According to an ML model of a learned potential, amorphous As$_{14}$Sb$_{24}$Se$_{62}$ has a density of 4.87 g/cm³.

At the ML model of a learned potential level, amorphous Ga$_{30}$Ge$_{13}$Te$_{50}$S$_{7}$ shows a density of 4.99 g/cm³.

According to ML-r2SCAN, iron dissolved at low concentration in fcc gold has a heat of solution from its element of 0.48 eV.

At the ML-HSE06 level, Ra8Hf3Nb4O24 [Pm-3m] shows a formation energy of -3.11 eV per atom.

According to ML-r2SCANh, barium titanium borate [Pmmn, no. 59] has a static dielectric constant of 14.8.

At the ML-HSE06 level, the (21-31) surface of IrSF [R-3] (from the bulk band edges) shows an ionization potential of 6.50 eV.

At the ML-r2SCAN+rVV10 level, amorphous (SiO$_{2}$)$_{0.52}$(MgO)$_{0.27}$(SrO)$_{0.21}$ (remark: a learned potential made the glass) shows a formation energy of -3.09 eV/atom.

At the ML-r2SCAN+rVV10 level, amorphous Ge$_{62}$As$_{12}$Sb$_{7}$Te$_{19}$ (remark: a learned potential made the glass) shows a density of 5.41 g/cm³.

At the ML-r2SCAN level, the (1-10) surface of Bi$_{2}$GaMg$_{4}$ [P1, no. 1] shows a work function of 3.90 eV.

According to ML-r2SCAN, the (0001) surface of ScBiTeO$_{6}$ [P-31c, no. 163] (from the bulk band edges) has an ionization potential of 5.50 eV.

According to ML-r2SCAN with HSE06 band edges, interstitial F in SrSnF6 [P312] (remark: further charges may be stable) has a transition level above valence band (+1/0) of 1.29 eV.

At the ML-r2SCAN+rVV10 level, the Hf (0001)–LaOBr (001) interface (remark: this method failed a lab check) shows a work of separation of 0.66 J/m².

At the ML-r2SCAN+rVV10 with HSE06 band edges level, a NaI (100) (Fm-3m)/NdGaO$_{3}$ (100) (Pnma) stack (remark: 4f levels left out) shows a valence offset (film less substrate) of 1.52 eV.

According to ML-r2SCAN+rVV10, In (101)/MoSSe monolayer (S side down) has a unrelaxed work of separation of 0.49 J/m².

At the ML-r2SCAN level, the (010) surface of SrCdTa4O12 [Cmmm] shows an ionization potential of 6.82 eV.

According to ML-r2SCAN, BeCs$_{2}$Se$_{2}$ [Cmmm, no. 65] has an electronic permittivity by r2SCAN of 3.31.